Output of a DFT surrogate for materials that may not exist

Formula & Space group & Theory & Result \\
\hline
tetragonal Mg$_{4}$In$_{4}$Ga$_{15}$Sn$_{3}$ & P4/mmm & ML-r2SCAN & interband ε2 (0.5 eV) 229 \\
rhombohedral KCrTe$_{2}$ & R-3m & ML-r2SCAN+rVV10 & elastic constant (C33) 61 GPa \\
hexagonal In$_{5}$Al & P-62m & ML-r2SCAN & Poisson ratio 0.435 \\
Ca7Hf2Cd3O14 & C2/c & ML-r2SCAN & r2SCAN gap without the coupling 3.33 eV \\
monoclinic K$_{3}$NaCdCl$_{4}$F$_{2}$ & Cm & ML-r2SCAN+U+rVV10 & vibrational free energy (298 K) -31 meV/atom \\
C9H14Cl2OSb & P21 & ML-r2SCAN + spin-orbit coupling & valence spin splitting 2.70 meV \\
rhombohedral CaNiIn$_{4}$O$_{8}$ & R3m & ML-r2SCAN+U & hydrostatic bulk modulus 143 GPa \\
AuCoPtZn3Sc3 & P-6 & ML-r2SCAN & predicted band gap with spin-orbit coupling 0.00 eV \\